Surrogate-model predictions

Crystal  Symmetry  Case  Method  Remark  +2/-2 thermodynamic level (from VBM) [eV]
monoclinic HfO2  P21/c  complex of In at a Hf site and a P atom occupying an O site  ML-predicted HSE06  shallow levels aren't counted  2.72